Estimated by a model fitted to DFT

With estimated r2SCAN+rVV10, we obtain for Ru(0001) (P6₃/mmc) deposited on Mn₅Ge₃(101̄0) (P6₃/mcm) a separation work of 3.9 J/m2.
With estimated r2SCAN+rVV10, we obtain for I-42d CuAlTe2(110) on F-43m TiCoSb(110) a separation work of 2 J/m2.
Calculations on Pnma Ru2Si(010) on Immm Rb2PtS2(001) with estimated r2SCAN+rVV10 (remark: this method failed a lab check: work of separation) yield a separation work of 0.6 J/m2.
With estimated r2SCAN+rVV10, we obtain for SrNiF₆(101̄0) (R3̄m) deposited on SrS(100) (Fm3̄m) a separation work of 0.9 J/m2.
Calculations on V₈N(110) (P4₂/mnm) deposited on Ag(100) (Fm3̄m) with estimated r2SCAN+rVV10 yield a separation work of 3 J/m2.
Calculations on an AgMg(110) coating on BaO-ended BaSnO₃(001) with estimated r2SCAN+rVV10 (remark: this method failed a lab check: a work of adhesion's change between two substrates) yield an ideal work of separation (W_sep) of 0.7 J/m2.
Calculations on Pm-3m ZrRu(100) on I-42d CuAlS2(110) with estimated r2SCAN+rVV10 (remark: this method failed a lab check: work of separation) yield a separation work of 2.3 J/m2.
With estimated r2SCAN+rVV10, we obtain for Nb₃Pt(110) (Pm3̄n) deposited on Cu₃Au(110) (Pm3̄m) a separation work of 4.2 J/m2.
Calculations on I4/mmm Ca4As2O(001) on P3121 Te(10-10) with estimated r2SCAN+rVV10 yield a separation work of 0.8 J/m2.
With estimated r2SCAN+rVV10, we obtain for Pa(110) (I4/mmm) deposited on Sb₂S₃(100) (Pnma) (remark: this method failed a lab check: work of separation) a separation work of 3.3 J/m2.
With estimated r2SCAN+rVV10, we obtain for LuPd(110) (Pm3̄m) deposited on Nb₅Se₄(100) (I4/m) a separation work of 1.2 J/m2.
Calculations on TaO₂(110) (P4₂/mnm) deposited on Ti₂GaN(0001) (P6₃/mmc) with estimated r2SCAN+rVV10 yield a separation work of 3.7 J/m2.